ML-r2SCAN+rVV10 gives Ba2Sr4Sb3O2 (No. 139) a Drude plasma energy ħΩ_p of 1.67 eV. ML-r²SCAN gives a (221) slab of Sc3C (No. 60) a work function Φ of 3.18 eV. ML-r²SCAN predicts that CuCd2InS4 (No. 121) (300 K) has a lattice thermal conductivity without isotope scattering of 7.8 W/m-K. ML-r²SCAN gives amorphous B0.53Al0.47O0.814N0.458 (remark: a learned potential made the glass) a zero-frequency dielectric constant of 6.84. ML-r2SCAN+rVV10 gives Sr6Te5 (No. 12) a Drude plasma energy ħΩ_p of 1.33 eV. ML-r²SCAN predicts that a ZrGa2/aluminum nitride (10-10) stack has a γ_int of 2.10 J m-2. ML-r²SCAN predicts that Ba3ScTi2H9 (P-3m1) has a Drude plasma energy ħΩ_p of 1.20 eV. ML-r2SCAN+rVV10 predicts that RbBa3SrZnCl11 (No. 2) has an estimated band gap of 5.21 eV. ML-HSE gives Ba9Mo2P9Ir3N3 (No. 176) an estimated band gap of 0.00 eV. ML-r2SCAN+rVV10 gives Mg2SnSe4 (P21/c) an estimated band gap of 1.66 eV. ML-r2SCAN+rVV10 gives a nickel(001) coating on aluminum fluoride (01−12) (rhombohedral trifluoride type) (remark: this method failed a lab check) an ideal work of separation of 0.55 J m-2. ML-RPBE gives the (331) surface of GaTi7N8 (Fm-3m) a ΔE_CO* (RPBE) of -0.96 eV. ML-r2SCAN+rVV10 gives a palladium(001) coating on titanium monosilicide (210) (FeB type) (remark: this method failed a lab check) an ideal work of separation of 4.42 J m-2. ML-r²SCAN predicts that PtGa2 on In2AsP(110) has a γ_int of 0.70 J m-2. ML-HSE06 with spin–orbit coupling predicts that the Zn0.25Cd0.75Te/cadmium telluride interface, strained to CdTe (110) (remark: this method failed a lab check) has a VBO (Zn0.25Cd0.75Te relative to CdTe) of 0.03 eV. ML-r2SCAN+U predicts that a (10-1) slab of MnHgO4 (No. 14) (from the bulk band edges) has an ionization potential (IP) of 7.14 eV. ML-r²SCAN predicts that Y2NiAuAl4 (No. 38) has a bulk modulus of 99 GPa. ML-r2SCAN with HSE06 band edges predicts that a F dopant on an O site in ZnO (No. 186) (at the allowed chemical potentials that minimize its formation energy) (remark: further charges may be stable) has a defect formation energy E^f for a mid-gap Fermi level of -0.73 eV. ML-HSE06 with spin–orbit coupling predicts that the Al0.375Ga0.625As0.8125P0.1875/In0.3125Al0.6875P0.875Sb0.125 interface, strained to GaAs (001) (remark: this method failed a lab check) has a VBO (Al0.375Ga0.625As0.8125P0.1875 relative to In0.3125Al0.6875P0.875Sb0.125) of 0.15 eV. ML-HSE predicts that HgMnGa4Se8 (P-4) has an estimated band gap of 2.18 eV. ML-r2SCAN+U and HSE06 gives CrCa2FeO6 (No. 146) an εs of 32.3. ML-r2SCAN+rVV10 with HSE06 band edges gives the Mo vacancy in ZrMo3Se8 (No. 187) (remark: further charges may be stable) a transition level ε(0/−) measured from the VBM of 0.45 eV. ML-r2SCAN+rVV10 predicts that a (21-31) slab of AlHfTe3 (No. 148) (from the bulk band edges) has an ionization potential (IP) of 5.05 eV. ML-r²SCAN predicts that a (100) slab of Zr3P (No. 212) has a work function Φ of 3.38 eV.